Estimates, from a fitted model

# ML-estimated formation energy [eV/atom]; ML-estimated highest phonon frequency [cm-1]; ML-estimated volume per atom [Å³ per atom]; ML-estimated shear modulus [GPa]; ML-estimated thermal conductivity [W/(m K)]
NaSmF4: -3.99 405 13.3 32.0 3.9
Li2TlSe2: -0.92 335 23 13.3 0.8
Zr18In3S8: -1.15 367 19.8 54 4.9
Sc3B2: -0.60 570 16.0 63 23
Ca5Rh2: -0.31 209 28 16.5 20
CeSn2: -0.68 167 27 33.2 11
ZnPbBr4: -1.02 203 31 7.5 0.43
Ce4NbAs4: -1.38 230 25 43.9 1.8